Estimated by a model fitted to DFT

gallium arsenide (GaAs), interstitial Sc diffusion, q = +1 by surrogate r2SCAN -> migration barrier 1.39 eV
corundum Al2O3, interstitial Ta diffusion, q = +1 by estimated r2SCAN -> migration barrier 2.8 eV
garnet Y3Al5O12, interstitial Cd diffusion, q = 0 by estimated r2SCAN -> migration barrier 0.47 eV
Ge, V_Ge-mediated Cd_Ge diffusion, q = 0 by estimated r2SCAN -> migration barrier 1.2 eV